ML estimates for possibly hypothetical materials (not calculations):

Formula & Space group & Theory & Remark & Estimated E_gap with SO coupling [eV] \\
\hline
tetragonal CoSbSe2F & P4/nmm & ML-r²SCAN+rVV10 & - & 0.00 \\
tetragonal Nb2B2Pd12Pt5 & P4/mmm & ML-r2SCAN & - & 0.00 \\
cubic TiTa2Th8 & P4332 & ML-r2SCAN & - & 0.00 \\
Ag4Mg5 & Pmn21 & ML-r2SCAN & - & 0.00 \\
trigonal Ca3Pt4Bi2Sb2 & P-3m1 & ML-r²SCAN+rVV10 & - & 0.00 \\
monoclinic Pt5InGe & P21 & ML-r2SCAN & - & 0.00 \\
monoclinic FrInSe2 & C2/c & ML-HSE06 & - & 2.57 \\
tetragonal LaSm2YTe6 & P4/ncc & ML-HSE06 & 4f levels left out & 0.55 \\
orthorhombic Ag2CdP4O12 & Pnma & ML-HSE06 & - & 4.40 \\
rhombohedral ordered Cs0.5K0.5PbCl3 & R3 & ML-HSE06 & - & 2.49 \\
orthorhombic Ni3Cu4Ge4 & Immm & ML-r2SCAN & - & 0.00 \\
tetragonal Na3MoO4F & P4/nmm & ML-HSE06 & - & 5.94 \\